Rough figures, taken from calculations and perturbed at random

Q: What does approximate HSE06 give for N substituting for O complexed with Ca substituting for Zr in monoclinic O$_{2}$Zr in P2$_{1}$/c?
A: The ε(2+/+) − E$_{v}$ is 1.33 eV.

Q: What does approximate HSE06 give for N substituting for O complexed with Hf substituting for Y in cubic O$_{3}$Y$_{2}$?
A: The ε(3+/+) − E$_{v}$ is 1.14 eV.

Task: estimate the approximate HSE06 result for a missing O atom in sinoite (N$_{2}$OSi$_{2}$).
Answer: acceptor ionization energy (0/-) 6.1 eV

Task: estimate the approximate HSE06 result for Al on Hf's site next to interstitial H in HfZrO4 in Pc (an ordered alloy).
Answer: ε(0/2-) − E$_{v}$ 4.02 eV